ML estimates for known or invented materials

VSe2 contact to 1L-PtTe2 / ML-r2SCAN+rVV10 / unrelaxed work of separation: 0.32 J/m²
SrZn2Ti2O7 (space group Imm2) / ML-DFT-r2SCAN / mean electron mass: 3.6 m_e
orthorhombic PbO(100) on cubic MgAl2O4(111) / ML-r2SCAN+rVV10 with HSE06 band edges / valence offset (film less substrate): 0.25 eV
La4CuAl3O12 (space group R-3c), neutral O vacancy, O-rich / ML-DFT-r2SCAN / defect formation energy: 2.35 eV
Ra2BeAgBiF10 (space group P-3), (10-10) surface / ML-DFT-r2SCAN / ionization energy: 6.07 eV
AgAu6Zn2Al (space group P4mm) / ML-r2SCAN+rVV10 / shear modulus: 23.4 GPa
W4CuAs (space group P4/mcc), (100)-oriented surface / ML-DFT-r2SCAN / surface energy: 1.94 J/m2
Sb8Ir9 (space group R-3m) / ML-r2SCAN+rVV10 / energy of formation: -0.11 eV/atom
lanthanum metal (La) (space group P63/mmc), Sb at infinite dilution / ML-DFT-r2SCAN / heat of solution from its element: -2.39 eV
NaS2 (space group I-42d), neutral Na vacancy, Na-rich / ML-DFT-r2SCAN / defect formation energy: 3.10 eV
CaMg6In6 (space group Immm) / ML-DFT-r2SCAN / shear modulus: 23.0 GPa
Tl(0001) on an ilmenite-type MgTiO3(0001) substrate / ML-r2SCAN+rVV10 (remark: this method failed a lab check) / work of separation: 0.59 J/m²
glassy Ni66W34 / ML-DFT-r2SCAN (remark: a learned potential made the glass; the modulus is about 15% above a fully relaxed glass's) / Young's modulus: 173 GPa
CaPtSc (space group Pnma) / ML-DFT-r2SCAN (remark: without LO-TO splitting) / top optical phonon: 247 cm-1
Bi2MgS6 (space group P42/mnm), (100)-oriented surface, from the bulk band edges / ML-DFT-r2SCAN / ionization energy: 5.92 eV
Ti3Au on Ge(001) / ML-r2SCAN with HSE06 band edges (remark: this method failed a lab check) / electron barrier: 0.45 eV
trigonal HfSe2(0001) covered by hexagonal NbAu2(10-11) / ML-r2SCAN+rVV10 with HSE06 band edges (remark: this method failed a lab check) / electron barrier: 0.19 eV
interface of Zn0.5625Cd0.4375S0.625Te0.375 with Mg0.4375Hg0.5625S, (001) orientation, at the in-plane lattice constant of In0.5Ga0.5P / ML-HSE06 with spin–orbit coupling (remark: this method failed a lab check) / hole barrier from the first layer into the second: 0.98 eV
LiYO2 (space group R-3m) / ML-r2SCAN+rVV10 / mean electron mass: 0.75 m_e
rocksaline MgMoN2(0001) on c-BN(110) / ML-r2SCAN+rVV10 with HSE06 band edges / valence offset (film less substrate): 4.20 eV
Mn2Fe3Co4Ni9 (space group P4/mmm) / ML-DFT-r2SCAN / bulk modulus: 196 GPa
HfSiS4 (space group Cmc21) / ML-r2SCAN+rVV10 (remark: without LO-TO splitting) / top optical phonon: 569 cm-1
cubic KCl(100)/trigonal BiPO4(10-10) interface / ML-r2SCAN+rVV10 (remark: this method failed a lab check) / work of separation: 0.33 J/m²
aluminium nitride (AlN) (space group P42/mnm), substitutional Sc on the Al site (ScAl) / ML-r2SCAN with HSE06 band edges (remark: further charges may be stable) / transition level above valence band (+1/0): 0.20 eV
Na(110) on NaCl(110) (rock salt structure) / ML-r2SCAN+rVV10 (remark: this method failed a lab check) / work of separation: 0.30 J/m²
H8CFe3Se4 (space group R32) / ML-r2SCAN+rVV10 / shear modulus: 15.7 GPa
Ba3AlF9 (space group Pnma) / ML-DFT-r2SCAN / predicted band gap: 7.48 eV
SrZn4Ni3O8 (space group P2/c) / ML-DFT-r2SCAN / shear modulus: 62 GPa
Ra3NpO6 (space group C2/m), O-on-Np antisite (ONp), in the growth limit that most favours this defect / ML-r2SCAN with HSE06 band edges (remark: further charges may be stable) / formation energy with Fermi level in mid gap: 5.10 eV
Hf2ZrAg (space group P4/mmm), (103)-oriented surface / ML-DFT-r2SCAN / adsorption energy of NH3 by r2SCAN: -1.26 eV
amorphous Hf89Pd6Ta5 oxide / ML-r2SCAN+rVV10 (remark: a learned potential made the glass) / formation energy: -3.56 eV/atom
CsAlTe2 (space group C2/c), (010) surface / ML-DFT-r2SCAN / ionization energy: 4.41 eV